Surrogate-model predictions

α-Al2O3 [R-3c], missing O atom next to a Li interstitial by surrogate HSE06 → binding energy for v_O(+2) + Li_i(+1) → v_O–Li_i(+3) -0.47 eV
2H-WSe2, Sc atom occupying a W site beside Mg replacing a W atom by surrogate HSE06 → binding energy (positive if they attract) (between neutral defects) 1.16 eV
silicon, Se at a site normally held by Si in the first coordination shell of Ag occupying one Si site by ML-predicted HSE06 → binding energy (positive if they attract) (between neutral defects) 2.24 eV
3C-SiC, B_Si-Se_C pair by ML-predicted HSE06 → binding energy of the pair in charge state +1 2.11 eV